Calculated results with some random noise added

Q: What does approximate HSE06 give for phosphorus replacing a silicon atom paired with a fluorine atom at an interstitial site in low quartz (SiO2) (remark: P_Si–F_i(0) is lower with its parts further apart; the host may rearrange around P_Si–F_i(-2))?
A: The position of the 0/-2 level above the VBM is 6.2 eV.

Task: estimate the approximate HSE06 result for a vacant O site in the first coordination shell of Hf occupying one Al site in θ-Al2O3 (remark: Hf_Al–v_O(+3) has rearranged away from the named sites).
Answer: charge-conserving binding energy for Hf_Al(+1) + v_O(+2) → Hf_Al–v_O(+3) -0.93 eV

Task: estimate the approximate HSE06 result for the N-on-C substitution and substitutional O on the C site side by side in 3C-SiC.
Answer: binding energy for N_C(+1) + O_C(0) → N_C–O_C(+1) 0.19 eV

Task: estimate the approximate HSE06 result for vacancy-mediated O diffusion in BN [P63/mmc] (hexagonal, on N's site, paired with a vacancy of N, charge +2) (remark: The guest and the vacancy have formal charges of one sign, so they may repel, and be kept together only by the definition; At the highest saddle the closed shell isn't the lowest electronic state).
Answer: migration enthalpy (within the (0 0 1) plane) 6.03 eV

Q: What does approximate HSE06 give for a nearest-neighbor pair of silicon substituting for hafnium and nitrogen substituting for oxygen in monoclinic HfO2 [P21/c] (remark: some electrons of N_O–Si_Hf(-3) may be the host's own; some electrons of Si_Hf(-2) may be the host's own)?
A: The binding energy of the pair in charge state -3 is -0.73 eV.

Q: What does approximate HSE06 give for Al at a C site next to interstitial H in diamond (C)?
A: The binding energy with pair and constituents neutral is 3.44 eV.

Task: estimate the approximate HSE06 result for a nearest-neighbor pair of a H_i interstitial and substitutional C on the Si sublattice in silicon.
Answer: transition level for +1/0 relative to the VBM 0.06 eV

Task: estimate the approximate HSE06 result for Si on Ga's site next to a vacancy of Ga in β-Ga2O3 (remark: Si_Ga–v_Ga can rearrange into a lower defect; the host may rearrange around v_Ga(-2); v_Ga can rearrange into a lower defect).
Answer: binding energy evaluated at mid-gap 1.05 eV